# Estimates from a network trained on simulations for materials that may not exist (not simulated directly)

According to ML-r2SCAN, tetragonal Ag21Au3B3Mo2 [P4mm] has an imaginary part of the interband dielectric function at 0.75 eV of 76. According to ML-r²SCAN+rVV10, orthorhombic AgBaLa2Se4 [Cmcm] has an imaginary part of the interband dielectric function at 0.75 eV of 2.2. At the ML-r2SCAN level, tetragonal In4NiPt [P4/mmm] shows an imaginary part of the interband dielectric function at 0.75 eV of 32. At the ML-r2SCAN level, cubic AlCdTiZn [F-43m] shows an imaginary part of the interband dielectric function at 0.75 eV of 27. At the ML-r2SCAN level, hexagonal Hf6RhSn2 [P-62m] shows an imaginary part of the interband dielectric function at 0.75 eV of 30. According to ML-r2SCAN, Ta11V4Cr6Rh2 [Amm2] has an imaginary part of the interband dielectric function at 0.75 eV of 61. At the ML-r2SCAN level, V15OsB16 [P4/mmm] shows an imaginary part of the interband dielectric function at 0.75 eV of 53. According to ML-r2SCAN, tetragonal Ag4Au4P [I4/mmm] has an imaginary part of the interband dielectric function at 0.75 eV of 57. At the ML-r2SCAN level, Ru3Pd [P4/mmm] shows an imaginary part of the interband dielectric function at 0.75 eV of 128. At the ML-r2SCAN level, triclinic Cu2Ir2Zn3 [P-1] shows an imaginary part of the interband dielectric function at 0.75 eV of 47. According to ML-r²SCAN+rVV10, orthorhombic Ca2Pt2Sb [Immm] has an imaginary part of the interband dielectric function at 0.75 eV of 8. At the ML-r2SCAN level, Ca2Pt3ZnZr4 [P-4m2] shows an imaginary part of the interband dielectric function at 0.75 eV of 41. At the ML-r2SCAN level, monoclinic La4RuV2 [C2/m] shows an imaginary part of the interband dielectric function at 0.75 eV of 53. According to ML-r2SCAN, orthorhombic Bi3LaPt [Pmn2_1] has an imaginary part of the interband dielectric function at 0.75 eV of 49. According to ML-r2SCAN, orthorhombic Fe6HfTa5 [Immm] has an imaginary part of the interband dielectric function at 0.75 eV of 30. At the ML-r2SCAN level, monoclinic NTi8W2 [C2/m] shows an imaginary part of the interband dielectric function at 0.75 eV of 54. At the ML-r2SCAN level, tetragonal CuPt2Yb [P4/mmm] shows an imaginary part of the interband dielectric function at 0.75 eV of 33. At the ML-r2SCAN level, tetragonal GaLaPPtRh [P4/nmm] shows an imaginary part of the interband dielectric function at 0.75 eV of 37. According to ML-r2SCAN, Y6TiMo6WC11 [P1] has an imaginary part of the interband dielectric function at 0.75 eV of 33. According to ML-r2SCAN, tetragonal AlPd4Y5 [P4/mmm] has an imaginary part of the interband dielectric function at 0.75 eV of 32. According to ML-r2SCAN, Nb2InCu [P4/mmm] has an imaginary part of the interband dielectric function at 0.75 eV of 40. At the ML-r2SCAN level, tetragonal Ca2Ge2OSc2 [I4/mmm] shows an imaginary part of the interband dielectric function at 0.75 eV of 13. At the ML-r2SCAN level, orthorhombic C2GeHf4 [Cmcm] shows an imaginary part of the interband dielectric function at 0.75 eV of 30. According to ML-r2SCAN, Pu2Cu17 [R-3m] has an imaginary part of the interband dielectric function at 0.75 eV of 81. According to ML-r2SCAN, tetragonal Ge2Ti2Tm [P4/mbm] has an imaginary part of the interband dielectric function at 0.75 eV of 30. According to ML-r2SCAN, tetragonal La2Ni3ScSi4 [P-4m2] has an imaginary part of the interband dielectric function at 0.75 eV of 32. At the ML-r2SCAN level, monoclinic AuMn4Pd2 [C2/m] shows an imaginary part of the interband dielectric function at 0.75 eV of 33. According to ML-r2SCAN, rhombohedral Ca8N3OS4 [R-3m] has an imaginary part of the interband dielectric function at 0.75 eV of 2.3. According to ML-r2SCAN, tetragonal Ag2InPd5Si2 [P4/mbm] has an imaginary part of the interband dielectric function at 0.75 eV of 47. According to ML-r2SCAN, ThMg2Co3Si3Ni6 [P-42m] has an imaginary part of the interband dielectric function at 0.75 eV of 48. According to ML-r2SCAN, tetragonal CaIrSn3 [I4mm] has an imaginary part of the interband dielectric function at 0.75 eV of 40. At the ML-r²SCAN+rVV10 level, La6Ge2P3S [C2/m] shows an imaginary part of the interband dielectric function at 0.75 eV of 16.